{"compound": "TiRu₅Si₄", "space_group": "P4/mmm, #123", "method": "ML-r²SCAN", "max. atomic-sphere spin moment m_s [μB]": 0.5}
{"compound": "BaCu₂As₂O₈", "space_group": "P1̄, #2", "method": "ML-r²SCAN+U", "max. atomic-sphere spin moment m_s [μB]": 0.7}